crystal	space group	case	method	remark	result
ScPtGe3As9	Pm, No. 6	-	ML-r²SCAN	-	compression modulus 76 GPa
SnBiTe3	C2/m	-	ML-HSE	-	predicted E_gap 0.05 eV
Dy3NbS7	Cmcm, No. 63	-	ML-r²SCAN	-	me* 0.93 m₀
YTaO4	P2/c, No. 13	-	ML-DD-RSH-CAM with spin-orbit coupling	-	predicted E_gap 6.92 eV
Ti6AgCo5	Immm, No. 71	-	ML-r²SCAN	-	E_f -0.27 eV per atom
Os(10-11)/Ge2ON2(010) interface, fit 2	-	-	ML-r²SCAN+rVV10	this method failed a lab check	work per unit area to separate the interface into two free surfaces 2.96 J/m²
Bi2SnSe4	Cmcm, No. 63	neutral vacancy on the Sn sublattice, under tin-rich conditions	ML-r²SCAN	-	defect formation energy 1.43 eV
amorphous SiO2/HfO2 stack with a layer of thulium oxide at a cation areal density of 3.6×10¹⁴ cm⁻²	-	-	ML-r²SCAN	a learned potential made the glass; this method failed a lab check; the HfO2 is largely crystalline	Vth shift -0.244 V
amorphous SiScSrTaOx (Si:Sc:Sr:Ta = 56:17:15:12)	-	-	an ML model of a learned potential	-	density ρ 3.54 g/cc
Ba2Se3S	P1	-	ML-HSE	-	predicted E_gap 1.68 eV
MgIr2 on a 6H-SiC(0001) substrate	-	-	ML-r²SCAN with HSE06 band edges	this method failed a lab check	barrier height ΦBn 1.11 eV
ReSeS	C2/c, No. 15	-	ML-r²SCAN	-	compression modulus 43.0 GPa
Ca2Ni2Sn	Immm	-	ML-r²SCAN	-	modulus of rigidity (G) 30.8 GPa
amorphous Al65Ti14Sr11Hf10 oxide	-	-	ML-r²SCAN+rVV10	a learned potential made the glass	energy of formation -3.33 eV per atom
largely disordered SrTi in contact with a-HfO2	-	-	ML-r²SCAN	a learned potential made the glass; this method failed a lab check	Φm,eff 3.31 eV
Cu(001) coating on C49-type TiSi2(001)	-	-	ML-r²SCAN+rVV10	this method failed a lab check	reversible work per unit area to separate the interface into two free surfaces 3.20 J/m²